Estimated by a model fitted to DFT

HfZrO4 [Pc], As migration by the interstitial mechanism, ordered ferroelectric, charge +3; ML-estimated r2SCAN; long-range migration barrier 2.01 eV
wurtzite GaN, interstitial Cu next to interstitial Li; estimated HSE06; equilibrium binding energy at the conduction band's bottom 1 eV
polar orthorhombic HfO2 [Pca21], F at an O site paired with an In atom occupying a Hf site; estimated HSE06 (remark: shallow levels aren't counted); +1/0 level, VBM-referenced 0.41 eV
4H-SiC, complex of Cl substituting for C and substitutional N on the C sublattice; ML-estimated HSE06 (remark: shallow levels aren't counted); +1/0 ionization level above the VBM 2.3 eV
diamond, complex of Pd substituting for C and interstitial F at nearest-neighbour separation; ML-estimated HSE06 (remark: shallow levels aren't counted); ε(0/-1) referenced to the valence band edge 2.3 eV
α-Al2O3, 1NN complex of Sr substituting for Al with the Nb_Al substitutional defect; surrogate HSE06 (remark: shallow levels aren't counted); E(+2/+1) − E_VBM 0.43 eV
β-Ga2O3, Sc_Ga-Cl_i pair; ML-estimated HSE06; pair binding energy for a Fermi level at the conduction band's bottom 0.58 eV
Si-I, complex formed by vanadium at an interstitial site and vanadium at an interstitial site; surrogate hybrid DFT (HSE06); binding energy of the complex for neutral defects (energy released on pairing) 1.5 eV